# Surrogate-model predictions for real and hypothetical materials

[ML-r2SCAN+U shifted to the HSE06 gap] RuVO(SbO4) in P212121: direct absorption at 589 nm = 14 per μm